Estimates, from a fitted model

Each compound, then its ML-estimated energy gap [eV]
CuGaMgS$_3$ (space group Cmcm), 2.72
YbNa$_{0.85}$K$_{0.15}$Se$_2$ (space group R-3m), 1.89
Cs$_2$NaY$_{0.96}$Er$_{0.04}$I$_6$, 3.86
Mg$_{0.9}$Ni$_{0.1}$Mn$_5$O$_8$ (space group I-4m2), 2.13
Nb$_2$Cs$_{0.6}$Tl$_{3.4}$S$_{11}$, 1.78
Ca$_2$N$_{18}$Ni$_3$S$_6$Ta$_6$, 1.39
Sn$_{0.83}$Ge$_{0.17}$O$_2$, 3.82
GaCl$_3$O$_9$, 6.68